| Compound | Symmetry | Theory | Conduction-band spin-splitting coefficient α [eV Å] |
|---|---|---|---|
| C13H11S3O2 | P-1 | ML-r²SCAN + spin-orbit coupling | 0.0000 |